Machine-learning estimates for real and hypothetical materials (not first-principles results):

Ge4OS3 (No. 160), temperature: 300
functional: ML-r2SCAN+rVV10
lattice contribution to the thermal conductivity at room temperature (directional average, single isotope per element, r2SCAN + BTE): 5.0 W/(m K)

AuCoSe2 (No. 166)
functional: ML-r²SCAN
average electron effective mass: 0.44 m_0

Ba0.5Sr0.5Zr0.75Ti0.25O3/KNb0.75Sb0.25O3 heterojunction on a (001) PbZr0.5Sn0.5O3 substrate
functional: an ML model of a dielectric-dependent hybrid with spin–orbit coupling
remark: this method failed a lab check
CBO (second layer relative to the first layer): -1.32 eV

F6InPd2 (No. 4)
functional: ML-r2SCAN+U
remark: without LO-TO splitting
highest phonon wavenumber at q = 0 (without LO–TO splitting): 511 cm⁻¹

AlZr on amorphous HfSiO4 with 7 O/nm² between them
functional: ML-r²SCAN
remark: a learned potential made the glass
unrelaxed work of adhesion: 1.89 J/m²

C2MoZr (No. 160)
functional: ML-HSE
predicted band gap: 0.00 eV

Ti29.3Ba6O64.7 glass
functional: ML-r2SCAN+rVV10
remark: a learned potential made the glass
modulus of elasticity in tension: 98 GPa

SnScZrN3 (Cmcm)
functional: ML-r²SCAN
bulk elastic modulus: 114 GPa

AsCu2Se2Te(100) surface (No. 44)
functional: ML-r²SCAN
work function Φ: 5.13 eV

solid solution of manganese in rhodium at a temperature of 700 K
functional: ML-r²SCAN
grain boundary segregation free energy: -0.13 eV

Ba2BeO3(001) surface (No. 15), from the bulk band edges
functional: ML-HSE
ionization potential: 4.91 eV

Bi2Cu4O(001) surface (No. 11)
functional: ML-r2SCAN+rVV10
work function Φ: 4.30 eV

amorphous As33S41Te26
functional: ML-r²SCAN
remark: a learned potential made the glass
total dielectric constant (electronic + ionic): 14.6

GeSbTe glass (atomic ratio Ge:Sb:Te = 22:24:54)
functional: ML-HSE
remark: a learned potential made the glass
predicted bandgap without tail states: 1.20 eV

LiBaBS3 (Pnma), (100) surface, from the bulk band edges
functional: ML-HSE
ionization potential: 5.62 eV

O6SnSr4 (No. 167)
functional: ML-r²SCAN
static εr: 14.9